Estimated by a model fitted to DFT

Ibam SiS2 (100)/P42/mnm NiF2 (101) junction; ML-r2SCAN+rVV10; ideal work of separation (W_sep) 0.26 J/m2
Fm-3m CaF2 (110)/P2/c YTaO4 (001) junction; ML-r2SCAN+rVV10; ideal work of separation (W_sep) 1.04 J/m2
P4/nmm AgLaOS(001) on R-3 La4Ti3O12(0001); ML-r2SCAN+rVV10; ideal work of separation (W_sep) 1.06 J/m2
Pm-3m TaIr3(100) on Cmcm DyCl3(001); ML-r2SCAN+rVV10 (remark: this method failed a lab check: work of separation); ideal work of separation (W_sep) 0.96 J/m2
P63/mmc Os (0001)/P63/mmc NiSb (10-11) junction; ML-r2SCAN+rVV10; ideal work of separation (W_sep) 3.27 J/m2
R-3m Sb (0001)/Fm-3m HfN (100) junction; ML-r2SCAN+rVV10; ideal work of separation (W_sep) 1.09 J/m2
I4/mmm WSi2(110) on P-31c Ti3O(0001); ML-r2SCAN+rVV10; ideal work of separation (W_sep) 4.88 J/m2
P63/mmc Cr2AlC(10-10) on P-62m SrAs(10-10); ML-r2SCAN+rVV10 (remark: this method failed a lab check: work of separation); ideal work of separation (W_sep) 1.35 J/m2
Tl(0001) on TiSi2(001) (C54 structure); ML-r2SCAN+rVV10 (remark: this method has passed no lab check, and failed one on pairs that react); separation work 1.25 J/m2
P4/nmm ZrSiSe (001)/Pm-3n Mo3Si (100) junction; ML-r2SCAN+rVV10; ideal work of separation (W_sep) 1.73 J/m2
R-3m SrCN2 (01-12)/Fm-3m CdO (100) junction; ML-r2SCAN+rVV10; ideal work of separation (W_sep) 0.75 J/m2
Pm-3m Ti3InN (100)/Fm-3m NaCl (100) junction; ML-r2SCAN+rVV10 (remark: this method failed a lab check: work of separation); ideal work of separation (W_sep) 0.34 J/m2
P4/mmm TaRu (101)/Pa-3 PdSb2 (110) junction; ML-r2SCAN+rVV10; ideal work of separation (W_sep) 2.82 J/m2
I4/mmm Y2BiO2 (001)/I4/mmm ZrAl3 (001) junction; ML-r2SCAN+rVV10; ideal work of separation (W_sep) 2.37 J/m2
I4/mmm Sr3Ti2O7 (001)/Fm-3m PbSe (100) junction; ML-r2SCAN+rVV10; ideal work of separation (W_sep) 0.53 J/m2
Pnma NdScO3(101) on Pm-3m BaSnO3(100); ML-r2SCAN+rVV10; ideal work of separation (W_sep) 2.59 J/m2
Pm-3n V3Sb (110)/I4/mmm Pt2Si (112) junction; ML-r2SCAN+rVV10; ideal work of separation (W_sep) 4.82 J/m2
Pm-3m VIr3 (111)/Pm-3m TbHg (111) junction; ML-r2SCAN+rVV10; ideal work of separation (W_sep) 3.68 J/m2
P63/mmc Zr (10-10)/I4/mcm Hf2Ge (101) junction; ML-r2SCAN+rVV10; ideal work of separation (W_sep) 3.71 J/m2
P42/mnm RuO2 (110)/I4/mcm CoSn2 (100) junction; ML-r2SCAN+rVV10; ideal work of separation (W_sep) 1.71 J/m2
Fm-3m Rh2P (110)/Pm-3m VIr3 (110) junction; ML-r2SCAN+rVV10; ideal work of separation (W_sep) 4.63 J/m2
I4/mmm NbGa3(001) on P42/mnm GeO2(100); ML-r2SCAN+rVV10 (remark: this method failed a lab check: work of separation); ideal work of separation (W_sep) 1.28 J/m2
Cmcm V2B3(111) on F-43m NiMnSb(111); ML-r2SCAN+rVV10; ideal work of separation (W_sep) 3.66 J/m2
Pnma ZrGe (110)/P63/mmc Ti2AlC (0001) junction; ML-r2SCAN+rVV10; ideal work of separation (W_sep) 3.27 J/m2
Pm-3m NbIr3(110) on I4/mmm TiGa3(112); ML-r2SCAN+rVV10; ideal work of separation (W_sep) 4.52 J/m2
R-3m Sb (0001)/P-1 HfZrO4 (001) [baddeleyite (001)] junction; ML-r2SCAN+rVV10 (remark: this method failed a lab check: work of separation); ideal work of separation (W_sep) 0.42 J/m2
Au(111) on BiOCl(001) (matlockite structure); ML-r2SCAN+rVV10 (remark: this method failed a lab check: a work of adhesion's change between two substrates); separation work 0.42 J/m2
Pmmn TaNi3 (010)/P-3m1 Ta2C (0001) junction; ML-r2SCAN+rVV10; ideal work of separation (W_sep) 5.63 J/m2
Pm-3n Nb3Au (111)/P-3m1 MgI2 (0001) junction; ML-r2SCAN+rVV10 (remark: this method failed a lab check: work of separation); ideal work of separation (W_sep) 0.67 J/m2
I4/mcm Nb5Ge3 (110)/I4/mmm Mn2Au (001) junction; ML-r2SCAN+rVV10; ideal work of separation (W_sep) 3.47 J/m2
Pm-3m Ti3AlN (110)/Pm-3m PaIr3 (110) junction; ML-r2SCAN+rVV10; ideal work of separation (W_sep) 7 J/m2
Cc Cu2GeS3 (010)/Fm-3m KBr (110) junction; ML-r2SCAN+rVV10; ideal work of separation (W_sep) 0.29 J/m2